Surrogate-model predictions

When diffusion of interstitial Pd in monoclinic HfO2 (P21/c) (net charge 0) is calculated with surrogate DFT-HSE06, the migration barrier is 2.32 eV.
We ran ML-predicted DFT-r2SCAN on diffusion of interstitial Sb in diamond-cubic Ge (Fd-3m) (net charge 0) and found that its migration barrier is 0.52 eV.
When diffusion of the Ni_C-V_C complex in 4H-CSi (P63mc) (net charge 0) is calculated with ML-estimated DFT-r2SCAN, the migration barrier is 3.76 eV.
When diffusion of the Se_O-V_O complex in tetragonal O2Zr (P42/nmc) (doubly positive) is calculated with ML-predicted DFT-HSE06, the migration barrier is 1.96 eV.
We ran ML-predicted DFT-HSE06 on diffusion of the Co_Si-V_Si complex in diamond-cubic Si (Fd-3m) (singly positive) and found that its migration barrier is 1.35 eV.
We ran ML-predicted DFT-HSE06 on diffusion of interstitial Sb in wurtzite BeO (P63mc) (net charge +5) and found that its migration barrier is 3.98 eV.
We ran ML-predicted DFT-r2SCAN on diffusion of the Ta_Al-V_Al complex in corundum Al2O3 (R-3c) (singly negative) and found that its migration barrier is 2.8 eV.
When Pd migration by the interstitial mechanism in Sc2O3 (Ia-3) (bixbyite, charge +2) is calculated with ML-estimated DFT-r2SCAN, the migration barrier is 1.82 eV.
When Ta migration by the interstitial mechanism in HfZrO4 (Pc) (ordered ferroelectric, charge +2) is calculated with ML-DFT-r2SCAN, the migration barrier is 2.37 eV.
When diffusion of interstitial Ru in bixbyite In2O3 (Ia-3) (triply positive) is calculated with ML-DFT-r2SCAN, the migration barrier is 1.72 eV.